Values estimated by a neural network for possibly hypothetical materials.

Task: estimate the ML-HSE06+SOC result for the junction between Si and AlAsP (50% P) on GaAs(001) (remark: this method failed a lab check).
Answer: valence band offset (first layer relative to the second layer) 0.58 eV

Task: estimate the ML-HSE06+SOC result for the junction between InGaN (37.5% In) and In0.25Al0.125Ga0.625N on GaN(0001) (remark: this method failed a lab check).
Answer: valence band offset (first layer relative to the second layer) 0.23 eV

Task: estimate the ML-HSE06+SOC result for the junction between Si and In0.5Al0.5As0.875Sb0.125 on InP(001) (remark: this method failed a lab check).
Answer: valence band offset (first layer relative to the second layer) 0.11 eV

Task: estimate the ML-HSE06+SOC result for the junction between ZnCdS (56.25% Zn) and In0.625Ga0.375As0.5P0.5 on InP(001) (remark: this method failed a lab check).
Answer: valence band offset (first layer relative to the second layer) -1.02 eV

Task: estimate the ML-HSE06+SOC result for GaAs/GaAs0.8125Sb0.1875 on In0.3125Al0.6875P(001) (remark: this method failed a lab check).
Answer: valence band offset (first layer relative to the second layer) -0.32 eV

Q: What does ML-HSE06+SOC give for the junction between InGaAs (12.5% In) and GaP on InP(110) (remark: this method failed a lab check)?
A: The valence band offset (first layer relative to the second layer) is 0.22 eV.

Task: estimate the ML-HSE06+SOC result for the junction between HgCdS (56.25% Hg) and In0.25Al0.625Ga0.125P on Hg0.25Mg0.75Se(001) (remark: this method failed a lab check).
Answer: valence band offset (first layer relative to the second layer) -0.40 eV

Task: estimate the ML-HSE06+SOC result for the junction between AlGaAs (56.25% Al) and In0.125Al0.125Ga0.75As0.8125Sb0.1875 on GaAs0.8125Sb0.1875(110) (remark: this method failed a lab check).
Answer: valence band offset (first layer relative to the second layer) -0.49 eV